Estimates, from a fitted model

Columns: ML-estimated formation enthalpy [eV per atom]; ML-estimated volume per atom [Å³]; ML-estimated Debye temperature θ_D [K]
Lu2Ga | -0.55 24.1 218
Al13Rb | -0.03 19.55 399
Cu0.06Mg0.94O (No. 225) | -2.97 9.36 855
Cs2W2O7 (P21/c) | -2.31 17.33 222
ZnMn2 | -0.08 13.74 401
Nb0.92Cl0.08 | -0.15 18.01 278
Zn5CoO6 (C2/m) | -1.70 11.50 420
In0.24Ga1.76O3 | -2.20 10.88 519
PH2 (I4/mmm) | 0.01 13.49 254
MnTi2O6 | -2.79 10.36 695
CaDy2NiO5 | -3.14 12.47 400
SnPt2 | -0.45 17.88 222
Mg8Ag5 | -0.15 19.48 290
KLiMnO2 | -1.91 13.45 400
IrSn0.3Se1.7 | -0.45 19.47 262
SmTi11Mo | -0.03 18.29 319
MoH2S3O13 | -1.41 12.74 302
Ni6SO8 | -1.30 10.05 549
Li3O (No. 162) | -1.50 10.30 688
CaSm2Sc2S7 | -2.29 21.8 334
TeRu2 (Fd-3m) | -0.12 16.88 243
FeCl4 | -0.87 25.1 181
CaZnS2 | -1.68 21.2 350
K4H2O7 | -1.15 15.44 286
K6PbO5 | -1.44 19.70 270
Sc5Bi2F21 | -3.64 14.43 365
K3AlBr6 | -1.85 33.5 149
As2PdS6 (No. 162) | -0.18 20.8 235
Ca2NiMoO6 | -2.51 11.38 508
CsCr2Cd4As5 | -0.29 24.5 190
KCu4As3O12 | -1.32 12.63 364
H5O7 | -0.28 9.46 304